Surrogate-model predictions

| Formula | Space group | Case | Functional | Result |
|---|---|---|---|---|
| cubic Y2O3 | - | Ge at the Y position complexed with Mg at the Y position (Ge(Y)–Mg(Y)) | ML-hybrid DFT (HSE06) | binding energy E_b for neutral defects (> 0 is attractive) 3.84 eV |
| Ga1 In1 O4 Zn1 | P2/m, monoclinic | Mg at the Ga position complexed with F in an interstitial position (Mg(Ga)–F(i)), ordered alloy structure | ML-predicted hybrid DFT (HSE06) | binding energy E_b for Mg(Ga)^-1 + F(i)^0 ⇌ (Mg(Ga)-F(i))^-1 (> 0 is attractive) 0.54 eV |
| Ge | - | C substitutional complexed with Cu in an interstitial position (C(Ge)–Cu(i)) | estimated hybrid DFT (HSE06) | binding energy E_b for neutral defects (> 0 is attractive) 0.03 eV |
| Si | - | F substitutional complexed with a Ga substitutional (F(Si)–Ga(Si)) | ML-estimated hybrid DFT (HSE06) | binding energy E_b for F(Si)^+3 + Ga(Si)^-1 ⇌ (F(Si)-Ga(Si))^+2 (> 0 is attractive) 2.1 eV |